ML-r2SCAN+rVV10 gives Ca(111) on RuB2(110) (ruthenium diboride structure) (remark: this method failed a lab check) a work of separation of 2.86 J/m².
ML-r2SCAN+rVV10 predicts that Ru (0001) in contact with ReB2 (11−20) (remark: this method failed a lab check) has a work of separation of 5.52 J/m².
ML-r2SCAN+rVV10 gives Mo (110) in contact with C49-type TiSi2 (111) (remark: this method failed a lab check) a work of separation of 4.20 J/m².
ML-r2SCAN+rVV10 gives Nb (110) in contact with B-terminated ScB2 (11−21) (remark: this method failed a lab check) a work of separation of 5.24 J/m².
ML-r2SCAN+rVV10 predicts that Rh (111) in contact with NbO (110) (remark: this method failed a lab check) has a work of separation of 3.95 J/m².
ML-r2SCAN+rVV10 predicts that Rh(111) on SrHfO3(001) (orthorhombic perovskite structure) (remark: this method failed a lab check) has a work of separation of 1.57 J/m².
ML-r2SCAN+rVV10 gives Ca (111) in contact with NaF (001) (remark: this method failed a lab check) a work of separation of 0.31 J/m².
ML-r2SCAN+rVV10 gives NiAl(110) on LiTaO3(10−10) (lithium niobate structure) (remark: this method failed a lab check) a work of separation of 1.04 J/m².
ML-r2SCAN+rVV10 gives Au(001) on V-ended V2AlC(0001) (211 MAX structure) (remark: this method failed a lab check) a work of separation of 4.33 J/m².
ML-r2SCAN+rVV10 gives In (101) in contact with MoSi2 (110) (remark: this method failed a lab check) a work of separation of 1.75 J/m².
ML-r2SCAN+rVV10 gives CuZn(110) on Li2O(111) (antifluorite structure) (remark: this method failed a lab check) a work of separation of 0.53 J/m².
ML-r2SCAN+rVV10 gives Tl (0001) in contact with Ta3N5 (110) (remark: this method failed a lab check) a work of separation of 0.72 J/m².
ML-r2SCAN+rVV10 predicts that Pb (111) in contact with Y2SiO5 (−111) (remark: this method failed a lab check) has a work of separation of 0.55 J/m².
ML-r2SCAN+rVV10 predicts that Au(111) on TiB(210) (FeB structure) (remark: this method failed a lab check) has a work of separation of 3.13 J/m².
ML-r2SCAN+rVV10 gives Cu (111) in contact with rutile-type SiO2 (110) (remark: this method failed a lab check) a work of separation of 0.85 J/m².
ML-r2SCAN+rVV10 predicts that Pb(001) on CaWO4(112) (scheelite structure) (remark: this method failed a lab check) has a work of separation of 0.33 J/m².
ML-r2SCAN+rVV10 gives Al3Sc (111) in contact with YF3 (111) (remark: this method failed a lab check) a work of separation of 0.66 J/m².
ML-r2SCAN+rVV10 gives Li (110) in contact with Y2Si2O7 (110) (remark: this method failed a lab check) a work of separation of 0.97 J/m².
ML-r2SCAN+rVV10 gives NiAl (110) in contact with Li2SiO3 (100) (remark: this method failed a lab check) a work of separation of 0.50 J/m².
ML-r2SCAN+rVV10 gives Au (111) in contact with LaOBr (001) (remark: this method failed a lab check) a work of separation of 0.36 J/m².
ML-r2SCAN+rVV10 predicts that Pd (111) in contact with TaC (001) (remark: this method failed a lab check) has a work of separation of 3.34 J/m².
ML-r2SCAN+rVV10 gives Ca (111) in contact with NaTaO3 (120) (remark: this method failed a lab check) a work of separation of 1.58 J/m².
ML-r2SCAN+rVV10 predicts that Cu3Au (111) in contact with Ti-terminated Ti2AlC (0001) (remark: this method failed a lab check) has a work of separation of 4.18 J/m².
ML-r2SCAN+rVV10 gives Na (110) in contact with Na2O (111) (remark: this method failed a lab check) a work of separation of 0.27 J/m².